Estimated by a model fitted to DFT

3C-silicon carbide (F-43m), chlorine substitutional on carbon adjacent to a beryllium substitutional on silicon / ML-predicted HSE / E_bind (> 0 is attractive) for Be_Si′′ + Cl_C^{•} → (Be_Si–Cl_C)′: 3.13 eV
β-Ga2O3 (C2/m), La on Ga's site next to interstitial Mn / ML-HSE (remark: shallow levels aren't counted) / charge-state transition level (+3/+2) referenced to the VBM: 1.38 eV
h-boron nitride, oxygen substitutional on nitrogen adjacent to an arsenic substitutional on boron / surrogate HSE / E_bind (> 0 is attractive) for As_B^{••} + O_N^{•} → (As_B–O_N)^{•••}: -2.67 eV
ceria (CeO2) (Fm-3m), B on Ce's site next to interstitial Cl / ML-HSE / E_bind (> 0 is attractive) for B_Ce^{×} + Cl_i^{•} → (B_Ce–Cl_i)^{•}: 1.77 eV
zincblende SiGe (F-43m), fluorine in an interstitial position adjacent to beryllium in an interstitial position, ordered alloy / ML-HSE / E_bind (> 0 is attractive) for Be_i^{×} + F_i′ → (Be_i–F_i)′: 0.41 eV
diamond-cubic germanium, substitutional zinc adjacent to substitutional rhenium / surrogate HSE (remark: shallow levels aren't counted) / charge-state transition level (0/-1) under the CBM: 0.04 eV
wurtzite zinc oxide, missing oxygen atom adjacent to a phosphorus substitutional on oxygen / ML-estimated HSE / E_bind (> 0 is attractive) for n-type limit, E_F = E_c: 0.35 eV
low quartz (silica), fluorine in an interstitial position adjacent to a missing oxygen atom / surrogate HSE (remark: shallow levels aren't counted) / charge-state transition level (+1/-1) referenced to the VBM: 4.61 eV